Rough figures, taken from calculations and perturbed at random

approximate HSE06 run on wurtzite GaN (P63mc), P on N's site next to interstitial N finished: binding energy for P_N(0) + N_i(0) → P_N–N_i(0) = 0.57 eV
approximate HSE06 run on polar orthorhombic HfO2, Al_Hf-Y_Hf pair (remark: the host may rearrange around Al_Hf–Y_Hf(+1)) finished: E(+1/0) − E_VBM = 1.15 eV
approximate HSE06 run on Hf0.5Zr0.5O2 in hafnia's polar orthorhombic form, with Hf and Zr in alternate (001) planes, Ga_Hf substitution paired with a vacant oxygen site finished: position of the -1/-2 level above the VBM = 5.24 eV
approximate HSE06 run on θ-Al2O3, V_Al-V_O complex (remark: v_Al(+2) can rearrange into a lower defect; the host may rearrange around v_Al(+2)) finished: binding energy when E_F lies at the valence band's top = 0.43 eV
approximate r2SCAN run on SiC, Hf in interstitial configuration [+4], 3C finished: migration barrier (in all three dimensions) = 2.94 eV